Machine-learning estimates, not calculations

I4/mmm WSi₂(101)/I4₁md NbP(101) stack by ML-estimated r2SCAN+rVV10 → work of separation 3.1 J/m²
P6₃/mmc AlTi₄N₃(0001)/P6₃/mmc Re(101̄1) stack by ML-estimated r2SCAN+rVV10 → work of separation 6.01 J/m²
P-421c Pd4Se(100) on Pm-3m VIr3(110) by ML-estimated r2SCAN+rVV10 → work of separation 4.46 J/m²
4H-structured SiC(112̄0) with a Pt(001) overlayer by ML-estimated r2SCAN+rVV10 (remark: this method failed its lab check) → work of separation 3.99 J/m²
P2₁/m Ir₄Si₅(001)/Fm3̄m Th(100) stack by ML-estimated r2SCAN+rVV10 → work of separation 3.31 J/m²
I4/mmm NbPd₃(101)/I4₁/amd Mo₂N(100) stack by ML-estimated r2SCAN+rVV10 → work of separation 4.09 J/m²
R3̄m Sr₃V₂O₈(011̄2)/Pnma NdRhO₃(100) stack by ML-estimated r2SCAN+rVV10 → work of separation 1.62 J/m²
P6̄m2 WC(101̄0)/P6₃/mmc Os(0001) stack by ML-estimated r2SCAN+rVV10 → work of separation 5.41 J/m²